NaNbO3/YAl0.75Sc0.25O3 on LaAlO3(001)
functional: an ML model of a dielectric-dependent hybrid + spin-orbit coupling
remark: this method failed a lab check
valence-band edge of the first layer above that of the second layer: 0.06 eV

melt-quenched amorphous gallium indium zinc oxide (Ga0.72In0.17Zn0.11O1.445)
functional: ML-r2SCAN+rVV10
remark: a learned potential made the glass
elastic modulus: 112 GPa